Task: estimate the ML-r2SCAN with HSE06 band edges result for the Ti2AlN/diamond (001) metal-semiconductor junction (remark: this method failed a lab check).
Answer: electron barrier 3.8 eV

Q: What does ML-r2SCAN with HSE06 band edges give for the Sc5Si3/Si (111) metal-semiconductor junction, with segregated Pd (remark: this method failed a lab check)?
A: The electron barrier is 0.3 eV.

Task: estimate the ML-r2SCAN with HSE06 band edges result for the Ni3B/diamond (001) metal-semiconductor junction (remark: this method failed a lab check).
Answer: electron barrier 4.4 eV

Q: What does ML-r2SCAN with HSE06 band edges give for the TiPdGe/GaAs (110) metal-semiconductor junction (remark: this method failed a lab check)?
A: The electron barrier is 0.5 eV.